# Surrogate-model predictions for known or invented materials (not simulated directly)

ML-r²SCAN gives intermetallic Fe2Co2Rh (R-3m) a reflectance at 450 nm of 55.5 %. ML-r²SCAN predicts that Ca3HfNb3N8 (R-3m) has a reflectance at 450 nm of 34.6 %.